Formula & Space group & Case & Method & Remark & Result \\
\hline
orthorhombic MnRb₂S₂ & No. 72 & - & ML-r²SCAN & - & optical dielectric constant calculated with r2SCAN 3.6 \\
cubic Ga₄Fe & No. 229 & (211)-oriented surface & ML-r²SCAN & - & WF 4.3 eV \\
orthorhombic Pt₂MnCuO₆ & No. 65 & (001)-oriented surface & ML-r²SCAN & - & ionisation energy 5.8 eV \\
tetragonal TiS & No. 129 & (S_Ti + Ti_S) defect complex, charge: 0 & ML-r²SCAN & - & antisite pair formation energy (nearby sites) 5.4 eV \\
1L-TiS₃ contacted by NiTe₂ & - & - & ML-r2SCAN+rVV10 with HSE06 band edges & this method failed a lab check & electron barrier height 0.3 eV \\
orthorhombic Sc₂Se₃(001) grown on tetragonal Ga₂Te₅(101) & - & - & ML-r2SCAN+rVV10 with HSE06 band edges & - & valence band offset of Sc₂Se₃ with respect to Ga₂Te₅ -0.2 eV \\
orthorhombic CaSiO₃ & No. 74 & - & ML-r²SCAN & - & low-frequency dielectric constant 19 \\
IrO₂(110) covered by Co(0001) & - & - & ML-r2SCAN+rVV10 & this method failed a lab check & interfacial cleavage energy 2.9 J/m2 \\
trigonal TiN₂O₂F₆ & No. 164 & - & ML-r2SCAN and r2SCAN+rVV10 & - & ion-clamped dielectric constant 2.4 \\
triclinic Ta₂ZnO₅ & No. 2 & Ta_{Zn} & ML-HSE06 & further charges may be stable & trap level Et − Ev (0/-1) 1.1 eV \\
SrCaLa2Ru & P4/mmm & - & ML-r²SCAN & - & incompressibility 32 GPa \\
Ti₄₅Zr₃₈Ge₁₇ amorphous alloy & - & - & ML-r²SCAN & a learned potential made the glass & volumetric mass density 5.7 g/cm^3 \\
orthorhombic Hf₄NdN₆ & No. 63 & (023)-oriented surface & ML-PBEsol & - & WF 3.0 eV \\
double perovskite PtZnLa₂O₆ & - & Al_{Zn}, under the most favorable growth conditions for the defect & ML-r2SCAN with HSE06 band edges & further charges may be stable & formation energy ΔEf with the Fermi level at the center of the bandgap 0.8 eV \\
rhombohedral Co₃Pr₂Ge & No. 166 & (0001)-oriented surface & ML-r²SCAN & - & r2SCAN-calculated hydrogen adsorption energy ΔE_H -0.8 eV \\
cubic YZn(100) on top of tetragonal InGaP₂(001) [zincblende (100)] & - & - & ML-r2SCAN+rVV10 with HSE06 band edges & this method failed a lab check & electron barrier height 0.7 eV \\